ML-HSE06 + SOC predicts that the interface of MgS with MgS$_{0.5}$Se$_{0.375}$Te$_{0.125}$, (001) orientation, at the in-plane lattice constant of GaAs (remark: this method failed a lab check) has a ΔE$_{c}$ (MgS$_{0.5}$Se$_{0.375}$Te$_{0.125}$ relative to MgS) of -0.09 eV.
ML-HSE06 + SOC gives the interface of In$_{0.5625}$Al$_{0.4375}$As$_{0.375}$Sb$_{0.625}$ with ZnCdS (37.5% Zn), (001) orientation, at the in-plane lattice constant of GaSb (remark: this method failed a lab check) a ΔE$_{c}$ (Zn$_{0.375}$Cd$_{0.625}$S relative to In$_{0.5625}$Al$_{0.4375}$As$_{0.375}$Sb$_{0.625}$) of -0.46 eV.
ML-HSE06 + SOC gives the interface of GaAsSb (93.75% Sb) with AlSb, (110) orientation, at the in-plane lattice constant of GaSb (remark: this method failed a lab check) a ΔE$_{c}$ (AlSb relative to GaAs$_{0.0625}$Sb$_{0.9375}$) of 0.54 eV.
ML-HSE06 + SOC gives the interface of GaPSb (68.75% Sb) with In$_{0.1875}$Ga$_{0.8125}$As$_{0.875}$P$_{0.125}$, (110) orientation, at the in-plane lattice constant of GaAs (remark: this method failed a lab check) a ΔE$_{c}$ (In$_{0.1875}$Ga$_{0.8125}$As$_{0.875}$P$_{0.125}$ relative to GaP$_{0.3125}$Sb$_{0.6875}$) of -0.10 eV.
ML-HSE06 + SOC predicts that the interface of ZnCdSe (43.75% Zn) with InGaAs (62.5% In), (001) orientation, at the in-plane lattice constant of Zn$_{0.375}$Cd$_{0.625}$Se (remark: this method failed a lab check) has a ΔE$_{c}$ (In$_{0.625}$Ga$_{0.375}$As relative to Zn$_{0.4375}$Cd$_{0.5625}$Se) of -0.32 eV.
ML-HSE06 + SOC gives the interface of HgCdTe (50% Hg) with CdSTe (75% Te), (001) orientation, at the in-plane lattice constant of CdSe$_{0.5}$Te$_{0.5}$ (remark: this method failed a lab check) a ΔE$_{c}$ (CdS$_{0.25}$Te$_{0.75}$ relative to Hg$_{0.5}$Cd$_{0.5}$Te) of 0.32 eV.
ML-HSE06 + SOC predicts that the interface of InP with AlGaSb (50% Al), (001) orientation, at the in-plane lattice constant of InP (remark: this method failed a lab check) has a ΔE$_{c}$ (Al$_{0.5}$Ga$_{0.5}$Sb relative to InP) of 0.59 eV.
ML-HSE06 + SOC predicts that the interface of In$_{0.75}$Ga$_{0.25}$As$_{0.25}$P$_{0.75}$ with GaAsSb (37.5% Sb), (001) orientation, at the in-plane lattice constant of InP (remark: this method failed a lab check) has a ΔE$_{c}$ (GaAs$_{0.625}$Sb$_{0.375}$ relative to In$_{0.75}$Ga$_{0.25}$As$_{0.25}$P$_{0.75}$) of 0.11 eV.
ML-HSE06 + SOC gives the interface of InAlAs (50% In) with InAlSb (43.75% In), (001) orientation, at the in-plane lattice constant of InP (remark: this method failed a lab check) a ΔE$_{c}$ (In$_{0.4375}$Al$_{0.5625}$Sb relative to In$_{0.5}$Al$_{0.5}$As) of 0.35 eV.
ML-HSE06 + SOC gives the interface of GaAsSb (50% Sb) with In$_{0.375}$Al$_{0.3125}$Ga$_{0.3125}$As, (001) orientation, at the in-plane lattice constant of InP (remark: this method failed a lab check) a ΔE$_{c}$ (In$_{0.375}$Al$_{0.3125}$Ga$_{0.3125}$As relative to GaAs$_{0.5}$Sb$_{0.5}$) of -0.14 eV.
ML-HSE06 + SOC predicts that the interface of GaAsSb (87.5% Sb) with In$_{0.3125}$Al$_{0.6875}$As$_{0.75}$P$_{0.25}$, (001) orientation, at the in-plane lattice constant of InP (remark: this method failed a lab check) has a ΔE$_{c}$ (In$_{0.3125}$Al$_{0.6875}$As$_{0.75}$P$_{0.25}$ relative to GaAs$_{0.125}$Sb$_{0.875}$) of -0.03 eV.
ML-HSE06 + SOC predicts that the interface of AlAsP (37.5% P) with In$_{0.4375}$Al$_{0.1875}$Ga$_{0.375}$As, (001) orientation, at the in-plane lattice constant of InP (remark: this method failed a lab check) has a ΔE$_{c}$ (In$_{0.4375}$Al$_{0.1875}$Ga$_{0.375}$As relative to AlAs$_{0.625}$P$_{0.375}$) of -0.21 eV.
ML-HSE06 + SOC predicts that the interface of InAlAs (12.5% In) with SiGe (56.25% Ge), (001) orientation, at the in-plane lattice constant of GaAs (remark: this method failed a lab check) has a ΔE$_{c}$ (Si$_{0.4375}$Ge$_{0.5625}$ relative to In$_{0.125}$Al$_{0.875}$As) of -0.23 eV.
ML-HSE06 + SOC gives Al0.9375Ga0.0625P/Al0.8125Ga0.1875Sb on InAs0.6875Sb0.3125(001) (remark: this method failed a lab check) a ΔE$_{c}$ (Al$_{0.8125}$Ga$_{0.1875}$Sb relative to Al$_{0.9375}$Ga$_{0.0625}$P) of 1.06 eV.
ML-HSE06 + SOC gives the interface of InGaAs (25% In) with AlSb, (110) orientation, at the in-plane lattice constant of InP (remark: this method failed a lab check) a ΔE$_{c}$ (AlSb relative to In$_{0.25}$Ga$_{0.75}$As) of 0.75 eV.
ML-HSE06 + SOC predicts that the interface of InGaP (62.5% In) with In$_{0.5}$Al$_{0.5}$As$_{0.75}$Sb$_{0.25}$, (001) orientation, at the in-plane lattice constant of InP (remark: this method failed a lab check) has a ΔE$_{c}$ (In$_{0.5}$Al$_{0.5}$As$_{0.75}$Sb$_{0.25}$ relative to In$_{0.625}$Ga$_{0.375}$P) of 0.18 eV.
ML-HSE06 + SOC gives the interface of In$_{0.125}$Al$_{0.6875}$Ga$_{0.1875}$P with InGaP (25% In), (001) orientation, at the in-plane lattice constant of In$_{0.125}$Ga$_{0.875}$As (remark: this method failed a lab check) a ΔE$_{c}$ (In$_{0.25}$Ga$_{0.75}$P relative to In$_{0.125}$Al$_{0.6875}$Ga$_{0.1875}$P) of 0.29 eV.
ML-HSE06 + SOC predicts that the interface of ZnCdSe (56.25% Zn) with Hg$_{0.6875}$Cd$_{0.1875}$Mg$_{0.125}$S$_{0.875}$Se$_{0.125}$, (001) orientation, at the in-plane lattice constant of Zn$_{0.625}$Cd$_{0.375}$Se (remark: this method failed a lab check) has a ΔE$_{c}$ (Hg$_{0.6875}$Cd$_{0.1875}$Mg$_{0.125}$S$_{0.875}$Se$_{0.125}$ relative to Zn$_{0.5625}$Cd$_{0.4375}$Se) of -0.93 eV.
ML-HSE06 + SOC predicts that Al0.25Ga0.75As0.375Sb0.625/Al0.6875Ga0.3125As0.25Sb0.75 on In0.09Ga0.91As(001) (remark: this method failed a lab check) has a ΔE$_{c}$ (Al$_{0.6875}$Ga$_{0.3125}$As$_{0.25}$Sb$_{0.75}$ relative to Al$_{0.25}$Ga$_{0.75}$As$_{0.375}$Sb$_{0.625}$) of -0.18 eV.
ML-HSE06 + SOC gives In0.5Al0.5P/In0.4375Al0.5625As0.4375Sb0.5625 on In0.25Ga0.75As(001) (remark: this method failed a lab check) a ΔE$_{c}$ (In$_{0.4375}$Al$_{0.5625}$As$_{0.4375}$Sb$_{0.5625}$ relative to In$_{0.5}$Al$_{0.5}$P) of 0.16 eV.
ML-HSE06 + SOC gives the interface of Zn$_{0.125}$Cd$_{0.875}$S$_{0.875}$Te$_{0.125}$ with In$_{0.5}$Al$_{0.5}$As$_{0.625}$P$_{0.375}$, (001) orientation, at the in-plane lattice constant of InP (remark: this method failed a lab check) a ΔE$_{c}$ (In$_{0.5}$Al$_{0.5}$As$_{0.625}$P$_{0.375}$ relative to Zn$_{0.125}$Cd$_{0.875}$S$_{0.875}$Te$_{0.125}$) of 0.61 eV.
ML-HSE06 + SOC predicts that the interface of AlGaAs (6.25% Al) with AlP, (001) orientation, at the in-plane lattice constant of GaAs (remark: this method failed a lab check) has a ΔE$_{c}$ (AlP relative to Al$_{0.0625}$Ga$_{0.9375}$As) of -0.37 eV.
ML-HSE06 + SOC gives the interface of InAs with InAsP (87.5% P), (001) orientation, at the in-plane lattice constant of InAs$_{0.0625}$P$_{0.9375}$ (remark: this method failed a lab check) a ΔE$_{c}$ (InAs$_{0.125}$P$_{0.875}$ relative to InAs) of 0.42 eV.
ML-HSE06 + SOC predicts that the interface of Al$_{0.1875}$Ga$_{0.8125}$As$_{0.75}$P$_{0.25}$ with ZnSeTe (25% Te), (001) orientation, at the in-plane lattice constant of InP (remark: this method failed a lab check) has a ΔE$_{c}$ (ZnSe$_{0.75}$Te$_{0.25}$ relative to Al$_{0.1875}$Ga$_{0.8125}$As$_{0.75}$P$_{0.25}$) of 0.15 eV.
ML-HSE06 + SOC gives the interface of In$_{0.0625}$Ga$_{0.9375}$As$_{0.75}$Sb$_{0.25}$ with In$_{0.4375}$Al$_{0.5}$Ga$_{0.0625}$As, (001) orientation, at the in-plane lattice constant of In$_{0.375}$Al$_{0.625}$As (remark: this method failed a lab check) a ΔE$_{c}$ (In$_{0.4375}$Al$_{0.5}$Ga$_{0.0625}$As relative to In$_{0.0625}$Ga$_{0.9375}$As$_{0.75}$Sb$_{0.25}$) of 0.22 eV.
ML-HSE06 + SOC gives the interface of AlGaP (81.25% Al) with GaAsP (62.5% P), (001) orientation, at the in-plane lattice constant of InP (remark: this method failed a lab check) a ΔE$_{c}$ (GaAs$_{0.375}$P$_{0.625}$ relative to Al$_{0.8125}$Ga$_{0.1875}$P) of 0.16 eV.
ML-HSE06 + SOC predicts that AlP/Al0.1875Ga0.8125As on AlAs0.875P0.125(001) (remark: this method failed a lab check) has a ΔE$_{c}$ (Al$_{0.1875}$Ga$_{0.8125}$As relative to AlP) of 0.48 eV.
ML-HSE06 + SOC predicts that the interface of InP with HgZnS (62.5% Hg), (001) orientation, at the in-plane lattice constant of GaAs$_{0.8125}$P$_{0.1875}$ (remark: this method failed a lab check) has a ΔE$_{c}$ (Hg$_{0.625}$Zn$_{0.375}$S relative to InP) of -0.77 eV.
ML-HSE06 + SOC gives the interface of SiGe (21.875% Ge) with Si, (001) orientation, at the in-plane lattice constant of Ge (remark: this method failed a lab check) a ΔE$_{c}$ (Si relative to Si$_{0.78125}$Ge$_{0.21875}$) of -0.17 eV.
ML-HSE06 + SOC gives Zn0.25Cd0.75Se/In0.9375Al0.0625As on InP(001) (remark: this method failed a lab check) a ΔE$_{c}$ (In$_{0.9375}$Al$_{0.0625}$As relative to Zn$_{0.25}$Cd$_{0.75}$Se) of -0.18 eV.
ML-HSE06 + SOC predicts that Zn0.75Cd0.25S0.8125Se0.1875/ZnS0.625Se0.375 on GaAs(110) (remark: this method failed a lab check) has a ΔE$_{c}$ (ZnS$_{0.625}$Se$_{0.375}$ relative to Zn$_{0.75}$Cd$_{0.25}$S$_{0.8125}$Se$_{0.1875}$) of 0.18 eV.
ML-HSE06 + SOC gives GaAs0.625Sb0.375/In0.5Al0.25Ga0.25As on GaAs0.625Sb0.375(001) (remark: this method failed a lab check) a ΔE$_{c}$ (In$_{0.5}$Al$_{0.25}$Ga$_{0.25}$As relative to GaAs$_{0.625}$Sb$_{0.375}$) of -0.16 eV.